Estimates, from a fitted model

Columns: ML-estimated bandgap [eV]; ML-estimated compression modulus [GPa]; ML-estimated highest phonon frequency [cm-1]
CsK2ScV2O8 | 3.37, 50, 934
GaHg3Sb2Se4Cl7 | 2.47, 22, 353
GaSb0.12As0.88 | 1.09, 71, 269
CuMoS2 | 1.07, 100, 450
Ga0.796In0.204As0.13Sb0.87 | 0.54, 57, 242
CaV2SO8 | 2.26, 56, 1203
Sm4GeO8 | 4.95, 150, 700
SmSiAgO4 | 3.84, 120, 929
Cs2AgBiBr0.7I5.3 | 1.95, 19, 152
Y2Si2Se7 | 2.07, 41, 501
Rb0.05Cs0.95PbI3 | 1.85, 12, 114
Sr3Gd2(PS4)4 | 3.26, 39, 573
Sr2NiSO6 | 4.07, 100, 1055
Ba2SiAs4S10 | 2.58, 26, 528
In3SiAg3Se8 | 1.63, 38, 425
ZnAg2Ge4S4N4 | 2.41, 66, 896